Estimated by a model fitted to DFT

The N-on-C substitution immediately neighbouring substitutional Si on the C site in C (Fd-3m) was studied in ML-predicted HSE06 (remark: shallow levels aren't counted), where its transition level above valence band (+1/0) equals 3.58 eV.
Se on O's site next to a vacancy of Si in Si2N2O (Cmc21) was studied in surrogate HSE06 (remark: shallow levels aren't counted), where its -3/-4 level, VBM-referenced equals 5.24 eV.